Approximate values from a learned model for known or invented materials (not calculations):

| crystal | theory | remark | ΔVt [V] |
|---|---|---|---|
| amorphous SiO2/HfO2 interface modified by an oxide layer of 75 at.% Ti and 25 at.% In on a cation basis | ML-r2SCAN | a learned potential made the glass; this method failed a lab check; the HfO2 is largely crystalline | -0.09 |
| amorphous SiO2/HfO2 with an oxide layer of 75% Li and 25% W | ML-r2SCAN | a learned potential made the glass; this method failed a lab check; the HfO2 is largely crystalline | -0.80 |
| amorphous SiO2/HfO2 interface modified by an oxide layer of 75 at.% Sc and 25 at.% Ce on a cation basis | ML-r2SCAN | a learned potential made the glass; this method failed a lab check; the HfO2 is largely crystalline | -0.30 |
| amorphous SiO2/HfO2 interface modified by an oxide layer of 75 at.% Ta and 25 at.% Bi on a cation basis | ML-r2SCAN | a learned potential made the glass; this method failed a lab check; the HfO2 is largely crystalline | -0.37 |
| amorphous SiO2/HfO2 interface modified by an oxide layer of 75 at.% Nd and 25 at.% Lu on a cation basis | ML-r2SCAN | a learned potential made the glass; this method failed a lab check; the HfO2 is largely crystalline | -0.50 |
| amorphous SiO2/HfO2 with an oxide layer of 75% Pa and 25% Zr | ML-r2SCAN | a learned potential made the glass; this method failed a lab check; the HfO2 is largely crystalline | -0.16 |
| amorphous SiO2/HfO2 interface modified by an oxide layer of 50 at.% Ta and 50 at.% In on a cation basis | ML-r2SCAN | a learned potential made the glass; this method failed a lab check; the HfO2 is largely crystalline | -0.12 |
| amorphous SiO2/HfO2 interface modified by an oxide layer of 50 at.% Ba and 50 at.% Sr on a cation basis | ML-r2SCAN | a learned potential made the glass; this method failed a lab check; the HfO2 is largely crystalline | -1.29 |
| amorphous SiO2/HfO2 with an oxide layer of 75% Al and 25% Po | ML-r2SCAN | a learned potential made the glass; this method failed a lab check; the HfO2 is largely crystalline | -0.40 |
| amorphous SiO2/HfO2 with an oxide layer of 50% Hf and 50% W | ML-r2SCAN | a learned potential made the glass; this method failed a lab check; the HfO2 is largely crystalline | -0.14 |
| amorphous SiO2/HfO2 with an oxide layer of 75% Ba and 25% U | ML-r2SCAN | a learned potential made the glass; this method failed a lab check; the HfO2 is largely crystalline | -0.91 |
| amorphous SiO2/HfO2 interface modified by an oxide layer of 75 at.% Y and 25 at.% Ta on a cation basis | ML-r2SCAN | a learned potential made the glass; this method failed a lab check; the HfO2 is largely crystalline | -0.28 |
| a-SiO2/a-HfO2 interface with Lu–Zr oxide interlayer (cation ratio 50:50, total cation dose 3.6×10¹⁴ cm⁻²) | ML-r2SCAN | a learned potential made the glass; this method failed a lab check; the HfO2 is largely crystalline | -0.14 |
| amorphous SiO2/HfO2 with an oxide layer of 75% La and 25% Sr | ML-r2SCAN | a learned potential made the glass; this method failed a lab check; the HfO2 is largely crystalline | -0.82 |
| amorphous SiO2/HfO2 interface modified by an oxide layer of 50 at.% Tb and 50 at.% Zr on a cation basis | ML-r2SCAN | a learned potential made the glass; this method failed a lab check; the HfO2 is largely crystalline | -0.25 |
| amorphous SiO2/HfO2 interface modified by an oxide layer of 75 at.% P and 25 at.% Tc on a cation basis | ML-r2SCAN | a learned potential made the glass; this method failed a lab check; the HfO2 is largely crystalline | -0.46 |
| amorphous SiO2/HfO2 with an oxide layer of 50% Mo and 50% P | ML-r2SCAN | a learned potential made the glass; this method failed a lab check; the HfO2 is largely crystalline | -0.36 |
| amorphous SiO2/HfO2 with an oxide layer of 75% Pm and 25% Sr | ML-r2SCAN | a learned potential made the glass; this method failed a lab check; the HfO2 is largely crystalline | -0.75 |
| amorphous SiO2/HfO2 interface modified by an oxide layer of 75 at.% Mo and 25 at.% Sn on a cation basis | ML-r2SCAN | a learned potential made the glass; this method failed a lab check; the HfO2 is largely crystalline | -0.23 |
| amorphous SiO2/HfO2 with an oxide layer of 50% P and 50% Ti, at 10.9×10¹⁴ cations/cm² | ML-r2SCAN | a learned potential made the glass; this method failed a lab check; the HfO2 is largely crystalline | -0.31 |
| amorphous SiO2/HfO2 interface modified by an oxide layer of 75 at.% Pm and 25 at.% Li on a cation basis | ML-r2SCAN | a learned potential made the glass; this method failed a lab check; the HfO2 is largely crystalline | -0.67 |
| amorphous SiO2/HfO2 interface modified by an oxide layer of 75 at.% Te and 25 at.% Ta on a cation basis | ML-r2SCAN | a learned potential made the glass; this method failed a lab check; the HfO2 is largely crystalline | -0.82 |
| amorphous SiO2/HfO2 with an oxide layer of 75% Cs and 25% Eu | ML-r2SCAN | a learned potential made the glass; this method failed a lab check; the HfO2 is largely crystalline | -1.87 |